## Ti3Ga on InAlAs2(001)
ML-r2SCAN meta-GGA results
interface energy: 0.10 J/m^2

## TiB2/Ga2AsP(110) Schottky junction
ML-r2SCAN meta-GGA results
interface energy: 2.01 J/m^2